# Machine-learning estimates for real and hypothetical materials

When melt-quenched amorphous Si0.6Zn0.4OxNy (N/(N+O) = 0.11) is calculated with ML-r2SCAN+rVV10 (remark: a learned potential made the glass), the ΔE_f is -2.32 eV per atom. We ran ML-HSE06 on the (100) surface of K3TmV2O8 in P21/c (from the bulk band edges) (remark: 4f levels left out) and found that its IP is 6.17 eV. When the (1 0 0) surface plane of Ca10 In8 O7 S7 Te8 in P21/m (from the bulk band edges) is calculated with ML-r2SCAN+rVV10, the IP is 4.90 eV. We ran an ML model of a dielectric-dependent hybrid with spin–orbit coupling on β-Al1.25In0.25Ga0.5O3/β-Al0.25In0.5Ga1.25O3 on β-Al0.75In0.25GaO3(010) (remark: this method failed a lab check) and found that its conduction band lineup (second layer measured from the first layer) is -1.04 eV. We ran ML-r²SCAN on the (1 0 1) surface plane of Dy21 Er3 P8 Po2 S14 in P1 and found that its work function is 2.76 eV. We ran ML-r²SCAN on melt-quenched amorphous Zn0.55Y0.41Si0.04OxNy (N/(N+O) = 0.5) (remark: a learned potential made the glass) and found that its ε_s is 18.1. When SrAg5(0001)/BaMg2Sb2(0001) is calculated with ML-r2SCAN+rVV10 (remark: this method failed a lab check), the work of interfacial separation is 1.16 J/m2. When BaSnO3(100)/YCuS2(100), fit 2 is calculated with ML-r2SCAN+rVV10 (remark: this method failed a lab check), the work of interfacial separation is 1.30 J/m2.